compound & symmetry & theory & remark & highest Γ-point phonon frequency [cm⁻¹] \\
\hline
rhombohedral La2(SeO4)3 (lanthanum selenate) & R-3c & ML-r²SCAN & without LO-TO splitting & 972 \\